Approximate values from a learned model for known or invented materials (not calculations).

## junction between β-AlGaO3 and β-(AlxGa1−x)2O3 (x = 0.75) on a (001) β-AlIn0.25Ga0.75O3 substrate
an ML model of a dielectric-dependent hybrid + SOC results
remark: this method failed a lab check
valence-band offset (β-AlGaO3 minus β-Al1.5Ga0.5O3): 0.17 eV

## junction between In0.75Al0.25As0.75P0.25 and In0.625Al0.375As0.8125Sb0.1875 on a (001) InP substrate
ML-HSE06 + SOC results
remark: this method failed a lab check
conduction-band offset (In0.625Al0.375As0.8125Sb0.1875 minus In0.75Al0.25As0.75P0.25): 0.08 eV

## calcium tungstate (001)/gallium arsenide (110) interface
ML-r2SCAN+rVV10 with HSE06 band edges results
valence-band offset (CaWO4 minus GaAs): -4.03 eV

## tetragonal FrRaFe2CoCl11 (I41/amd, no. 141)
ML-HSE06 hybrid DFT results
electronic part of the relative permittivity (εel): 3.03

## hexagonal Pr5Sc19P12 (P-62m, no. 189)
ML-r2SCAN meta-GGA results
ΔEf: -1.20 eV per atom

## Cd3In4Fe4Pt10 (P1)
ML-r2SCAN meta-GGA results
ωp: 3.72 eV

## trigonal SrMnWO6 (P312, no. 149)
ML-r2SCAN+U and HSE06 results
electronic part of the relative permittivity (εel): 4.38

## titanium(0001)/calcium tungstate (001) interface
ML-r2SCAN+rVV10 with HSE06 band edges results
electron Schottky barrier: 1.05 eV

## CaTlBr3 (P-3)
ML-r2SCAN+rVV10 results
remark: without LO-TO splitting
highest phonon wavenumber at q = 0 (without LO–TO splitting): 216 cm⁻¹

## cubic MgIn2VF6 (Fm-3m, no. 225)
ML-r2SCAN meta-GGA results
bulk modulus B: 76 GPa

## rhombohedral Sc3B4Ir4Pd(11-20) (R3m, no. 160)
ML-r2SCAN meta-GGA results
WF: 4.12 eV

## monoclinic Ca3Al2As4 (C2/c, no. 15), Ca vacancy hopping, ion charge: 2, path: the easiest
ML-HSE06 on a learned potential's paths results
diffusion barrier: 0.87 eV